monoclinic Pd₅B₂(201)/tetragonal CoPt(001) | ML-r2SCAN+rVV10 (remark: this method failed a lab check) | work of separation W_sep: 3.89 J m⁻²
I4/mcm Zr2Si(001) on Fd-3m TiW(111) [bcc (111)] | ML-r2SCAN+rVV10 (remark: this method failed a lab check) | work of separation W_sep: 4.52 J m⁻²